Machine-learning estimates, not calculations

Compound, Space group, Case, Method, Remark, Transition level ε(3+/2+) measured from the VBM [eV]
IGZO, "P2/m, monoclinic", "(Si_Ga + Re_Ga) complex, an ordered alloy", ML-HSE06 hybrid DFT, shallow levels aren't counted, 2